These calculated values have been blurred a little, so none is exact

[approximate HSE06] polar orthorhombic HfO2, Ta on Hf's site next to Y on Hf's site (remark: some electrons of Ta_Hf–Y_Hf(-3) may be the host's own): defect-pair binding energy for Ta_Hf(-2) + Y_Hf(-1) → Ta_Hf–Y_Hf(-3) = -0.17 eV